A fitted model's guesses for real and hypothetical materials (not first-principles results).

Calculations on the half-Heusler LiAlSi(100)/PbFCl-type LaSF(101) heterojunction, fit 2 with ML-r²SCAN+rVV10 with HSE06 band edges yield a barrier height for holes going from LiAlSi to LaSF of 2.45 eV.

Calculations on the amorphous Mg₀.₈Si₀.₂O₁.₂/InP insulator-semiconductor interface with ML-r²SCAN with hybrid band edges (remark: a learned potential made the glass; this method failed a lab check) yield a conduction-edge offset (Mg₀.₈Si₀.₂O₁.₂ relative to InP) of 2.63 eV.

With ML-r²SCAN+rVV10, we obtain for non-crystalline S₀.₄₇Se₀.₂₉Ge₀.₂₄ (remark: a learned potential made the glass) a ΔEf of -0.17 eV per atom.

Calculations on Cl at the S position in Cu₂CdHfS₄ [I4̄] with an ML model of the study of a defect (r²SCAN, against HSE06's band edges) (remark: further charges may be stable) yield a defect formation energy E_f (EF at midgap, most favorable chemical potentials) of 1.01 eV.